Machine-learning estimates for materials that may not exist (not first-principles results)

According to ML-r2SCAN meta-GGA, Mg3PdCo2 [Cmmm] has a Fermi-level density of states g(EF) in the presence of SOC of 0.343 per eV per atom.

At the ML-r²SCAN+rVV10 level, La3BPSe2 [P21/c] shows a Fermi-level density of states g(EF) in the presence of SOC of 0.280 per eV per atom.

At the ML-r2SCAN meta-GGA level, Pt3AuRh2 [Cmmm] shows a Fermi-level density of states g(EF) in the presence of SOC of 1.25 per eV per atom.

According to ML-r2SCAN meta-GGA, AgCo3VLi6Sr2Ge [Pm] has a Fermi-level density of states g(EF) in the presence of SOC of 0.353 per eV per atom.

According to ML-r²SCAN+rVV10, Ag5TlTe6 [C2/m] has a Fermi-level density of states g(EF) in the presence of SOC of 0.485 per eV per atom.

According to ML-r²SCAN+rVV10, NaMn3Se6 [P-3m1] has a Fermi-level density of states g(EF) in the presence of SOC of 0.348 per eV per atom.

According to ML-r2SCAN meta-GGA, Y2Ir4GaGe3 [P-4m2] has a Fermi-level density of states g(EF) in the presence of SOC of 0.584 per eV per atom.

At the ML-r2SCAN meta-GGA level, Au2SnY2Tb2La2 [P4_2/mnm] shows a Fermi-level density of states g(EF) in the presence of SOC of 0.88 per eV per atom.